According to ML-HSE06+SOC, the In<sub>0.1875</sub>Al<sub>0.125</sub>Ga<sub>0.6875</sub>As<sub>0.5</sub>P<sub>0.5</sub>/Al<sub>0.25</sub>Ga<sub>0.75</sub>As<sub>0.375</sub>P<sub>0.625</sub> interface (substrate: GaAs(110)) (remark: this method failed a lab check) has an electron barrier from the first layer into the second of 0.05 eV.
At the ML-HSE06+SOC level, the GaAs/In<sub>0.875</sub>Ga<sub>0.125</sub>As<sub>0.125</sub>P<sub>0.875</sub> interface (substrate: In<sub>0.75</sub>Ga<sub>0.25</sub>As(001)) (remark: this method failed a lab check) shows an electron barrier from the first layer into the second of 0.11 eV.
According to ML-HSE06+SOC, the Al<sub>x</sub>Ga<sub>1−x</sub>P (x = 0.375)/AlP interface (substrate: GaAs(001)) (remark: this method failed a lab check) has an electron barrier from the first layer into the second of -0.26 eV.
According to ML-HSE06+SOC, the InAs<sub>1−x</sub>P<sub>x</sub> (x = 0.375)/In<sub>0.4375</sub>Al<sub>0.1875</sub>Ga<sub>0.375</sub>As interface (substrate: InP(110)) (remark: this method failed a lab check) has an electron barrier from the first layer into the second of 0.11 eV.
According to ML-HSE06+SOC, the In<sub>x</sub>Ga<sub>1−x</sub>As (x = 0.3125)/In<sub>x</sub>Al<sub>1−x</sub>P (x = 0.1875) interface (substrate: InP(001)) (remark: this method failed a lab check) has an electron barrier from the first layer into the second of 0.39 eV.
According to ML-HSE06+SOC, Ge/In0.625Al0.125Ga0.25As0.0625P0.9375 on InP(001) (remark: this method failed a lab check) has an electron barrier from the first layer into the second of 0.38 eV.
At the ML-HSE06+SOC level, the Ge<sub>1−x</sub>Sn<sub>x</sub> (x = 0.03125)/GaAs<sub>1−x</sub>Sb<sub>x</sub> (x = 0.25) interface (substrate: Ge(001)) (remark: this method failed a lab check) shows an electron barrier from the first layer into the second of 0.05 eV.
According to ML-HSE06+SOC, the In<sub>0.9375</sub>Ga<sub>0.0625</sub>As<sub>0.375</sub>P<sub>0.625</sub>/GaAs<sub>1−x</sub>P<sub>x</sub> (x = 0.25) interface (substrate: InP(001)) (remark: this method failed a lab check) has an electron barrier from the first layer into the second of 0.21 eV.
According to ML-HSE06+SOC, the InAs/GaAs<sub>1−x</sub>P<sub>x</sub> (x = 0.625) interface (substrate: Al<sub>0.0625</sub>Ga<sub>0.9375</sub>Sb(001)) (remark: this method failed a lab check) has an electron barrier from the first layer into the second of 0.37 eV.
According to ML-HSE06+SOC, the Al<sub>x</sub>Ga<sub>1−x</sub>Sb (x = 0.125)/In<sub>x</sub>Al<sub>1−x</sub>As (x = 0.0625) interface (substrate: GaSb(001)) (remark: this method failed a lab check) has an electron barrier from the first layer into the second of -0.21 eV.
According to ML-HSE06+SOC, the GaSb/In<sub>x</sub>Al<sub>1−x</sub>As (x = 0.5) interface (substrate: In<sub>0.625</sub>Al<sub>0.375</sub>As(001)) (remark: this method failed a lab check) has an electron barrier from the first layer into the second of -0.39 eV.
At the ML-HSE06+SOC level, Zn0.1875Cd0.8125Se/Al0.25Ga0.75As0.8125Sb0.1875 on GaAs(001) (remark: this method failed a lab check) shows an electron barrier from the first layer into the second of 0.79 eV.
At the ML-HSE06+SOC level, the GaAs<sub>1−x</sub>Sb<sub>x</sub> (x = 0.5)/In<sub>0.25</sub>Ga<sub>0.75</sub>As<sub>0.25</sub>Sb<sub>0.75</sub> interface (substrate: InP(001)) (remark: this method failed a lab check) shows an electron barrier from the first layer into the second of 0.04 eV.
At the ML-HSE06+SOC level, the In<sub>0.9375</sub>Ga<sub>0.0625</sub>As<sub>0.5625</sub>Sb<sub>0.4375</sub>/In<sub>x</sub>Al<sub>1−x</sub>As (x = 0.0625) interface (substrate: In<sub>0.232</sub>Ga<sub>0.768</sub>As(001)) (remark: this method failed a lab check) shows an electron barrier from the first layer into the second of 0.57 eV.
At the ML-HSE06+SOC level, the In<sub>x</sub>Ga<sub>1−x</sub>As (x = 0.5)/AlAs<sub>1−x</sub>Sb<sub>x</sub> (x = 0.6875) interface (substrate: Ge(110)) (remark: this method failed a lab check) shows an electron barrier from the first layer into the second of 0.14 eV.
According to ML-HSE06+SOC, the GaAs/GaP<sub>1−x</sub>Sb<sub>x</sub> (x = 0.75) interface (substrate: GaAs(001)) (remark: this method failed a lab check) has an electron barrier from the first layer into the second of 0.21 eV.